Approximate values: calculated results with some random noise added.

If approximate r2SCAN is used for the In0.5Ga0.5As/InP(001) heterojunction with an interfacial H interstitial (1.43×10¹⁴ cm⁻²), the resulting segregation energy (from the interior of InP) is -0.03 eV.
Within approximate HSE06, the segregation energy (from the interior of Si0.5Ge0.5) for Tl substituting for Ge or Si at the interface between Si0.5Ge0.5 and the Ge(001) substrate (1.55×10¹⁴ cm⁻²) (remark: the alloy is an ordered stand-in) comes to about -0.21 eV.
The short answer is that the approximate HSE06 segregation energy (from the interior of Si0.75Ge0.25) for O in an interfacial interstitial site of the Si-on-Si0.75Ge0.25(001) heterostructure (1.66×10¹⁴ cm⁻²) (remark: the alloy is an ordered stand-in; a nearly equal site gives another shift) is -0.02 eV.
What does approximate r2SCAN give for the segregation energy (from the interior of Al0.25Ga0.75As) of Al0.25Ga0.75As on (001) GaAs with O substitution for As at the interface (1.56×10¹⁴ cm⁻²)? -0.1 eV.
Note that the approximate r2SCAN segregation energy (from the interior of Al0.5Ga0.5As) for Al0.5Ga0.5As on (001) GaAs with Bi substitution for As at the interface (1.56×10¹⁴ cm⁻²) is -0.2 eV.
This section concerns S in place of As at the interface of Al0.25Ga0.75As on GaAs(001) (1.56×10¹⁴ per cm²), whose segregation energy (from the interior of Al0.25Ga0.75As) in approximate HSE06 is about 0.1 eV.
Our approximate HSE06 estimate of the segregation energy (from the interior of GaAs) for Al0.5Ga0.5As on (001) GaAs with O substitution for As at the interface (1.56×10¹⁴ cm⁻²) is -1.1 eV.
Estimated segregation energy (from the interior of AlAs) for AlAs on (001) GaAs with C substitution for As at the interface (0.78×10¹⁴ cm⁻²) (approximate r2SCAN): about -0.11 eV.
Approximate r2SCAN puts the segregation energy (from the interior of In0.5Ga0.5As) for Fe_Al, Fe_Ga or Fe_In at the In0.5Al0.5As/In0.5Ga0.5As(001) interface (1.44×10¹⁴ cm⁻²) at 0.1 eV.
